Estimates, from a fitted model

Columns: ML-estimated energy gap [eV]; ML-estimated bulk modulus K [GPa]; ML-estimated volume per atom [Å³]
Bi₁.₉₂Sb₀.₀₈Te₂Se, 0.26, 39.6, 32.2
Cd₀.₉₇Zn₀.₀₃Te, 1.5, 41.4, 33.1
B₁₂Ca₄O₂₇PdS, 3.0, 88, 10.63
Sr6In5Hg5Bi3Se23, 1.8, 38.5, 28.0
Se₈Si₄Tb, 1.9, 30.9, 25.4
trigonal Fe₀.₁₄₄₅Cr₀.₀₂₅₅ZrSe₂ [P3̄m1, #164], 0.50, 46.2, 23.8
HSmO2, 5.2, 101, 11.68
AuSc(PO3)2, 3.4, 75, 13.64